Estimates for ideal, clean interfaces

NiAl(110) on B-ended MoB2(0001) (rhombohedral MoB2 structure) | estimated r²SCAN+rVV10 (remark: this method has passed no lab check, and failed one on pairs that react) | work of separation W_sep 3.29 J/m2
orthorhombic Nb3B4(001) on top of hexagonal HfB2(0001) | estimated r²SCAN+rVV10 | work of separation W_sep 5.23 J/m2
bcc K(111) on top of hexagonal Sr(0001) | estimated r²SCAN+rVV10 | work of separation W_sep 0.43 J/m2
α-V3S(100) on top of rutile IrO2(100) | estimated r²SCAN+rVV10 | work of separation W_sep 4.93 J/m2
bcc Ta(100) on top of tetragonal Nb3Si(100) | estimated r²SCAN+rVV10 | work of separation W_sep 4.15 J/m2
fcc Rh(100) on top of rhombohedral Ni3S2(10-11) | estimated r²SCAN+rVV10 | work of separation W_sep 3.14 J/m2
P6422 TaSi2(0001) on Fm-3m YP(100) | estimated r²SCAN+rVV10 | work of separation W_sep 2.25 J/m2
body-centered tetragonal In(110) on top of rutile RuO2(100) | estimated r²SCAN+rVV10 | work of separation W_sep 1.65 J/m2
cubic NiMnSb(110) on top of tetragonal MgF2(110) | estimated r²SCAN+rVV10 (remark: this method failed a lab check: work of separation) | work of separation W_sep 0.5 J/m2
hexagonal Cd(0001) on top of tetragonal Zr5Te4(110) | estimated r²SCAN+rVV10 | work of separation W_sep 0.9 J/m2
rhombohedral Ni3C(11-23) on top of TiSi2(010) (Cmcm) | estimated r²SCAN+rVV10 | work of separation W_sep 4.63 J/m2
Al(001)/CaZrO3(001) interface | estimated r²SCAN+rVV10 (remark: this method failed a lab check: a work of adhesion's change between two substrates) | work of separation W_sep 1.37 J/m2
L12 ThRh3(100) on top of orthorhombic Cr3C2(101) | estimated r²SCAN+rVV10 | work of separation W_sep 4.24 J/m2
rhombohedral RbPrSe2(10-11) on top of olivine-type Ca2GeO4(100) | estimated r²SCAN+rVV10 | work of separation W_sep 0.74 J/m2
P63/mmc Ti3AlC2(0001) on F-43m AlP(111)A | estimated r²SCAN+rVV10 (remark: this method failed a lab check: work of separation) | work of separation W_sep 3.15 J/m2
body-centered tetragonal In(001) on top of rhombohedral Bi(01-12) | estimated r²SCAN+rVV10 | work of separation W_sep 0.82 J/m2
Cmcm VB(001) on P63/mmc Ta2AlC(0001) | estimated r²SCAN+rVV10 | work of separation W_sep 5.57 J/m2
P63/mmc WSe2(0001) on P-3m1 ZrS2(0001) | estimated r²SCAN+rVV10 | work of separation W_sep 0.32 J/m2
cuprite Cu2O(110) on top of cubic CsBr(110) | estimated r²SCAN+rVV10 | work of separation W_sep 1.08 J/m2
tetragonal Hf2Ge(101) on top of trigonal HfTe2(0001) | estimated r²SCAN+rVV10 | work of separation W_sep 0.92 J/m2
Fm-3m Co(100) on I4/m Ti5Se4(110) | estimated r²SCAN+rVV10 | work of separation W_sep 2 J/m2
CaFe2O4-type SrY2O4(001) on top of cubic Li3Sb(100) | estimated r²SCAN+rVV10 | work of separation W_sep 1.17 J/m2
Pt(001)/B-terminated ReB2(0001) interface | estimated r²SCAN+rVV10 (remark: this method has passed no lab check, and failed one on pairs that react) | work of separation W_sep 3.56 J/m2
tetragonal MoSi2(001) on top of chalcopyrite CuInTe2(110) | estimated r²SCAN+rVV10 (remark: this method failed a lab check: work of separation) | work of separation W_sep 1.06 J/m2